Learned estimates of DFT results for possibly hypothetical materials (not simulated directly)

trigonal Be$_{8}$BAsSe$_{2}$S$_{6}$ in P3m1, No. 156, (11$\bar{2}$0)-oriented surface by ML-r2SCAN+U -> VBM depth below vacuum 5.78 eV
GaN (0001) covered by ScGa$_{2}$ by ML-r2SCAN with HSE06 band edges (remark: this method failed a lab check) -> Φ$_{Bn}$ 0.72 eV
tetragonal Mg$_{4}$PdIn$_{3}$ in P4/mmm, No. 123 by ML-DFT (r2SCAN) -> predicted energy band gap 0.00 eV
monoclinic Ra$_{3}$Ce$_{2}$O$_{5}$Cl$_{2}$ in C2, No. 5 by ML-hybrid DFT (HSE06) -> predicted energy band gap 2.08 eV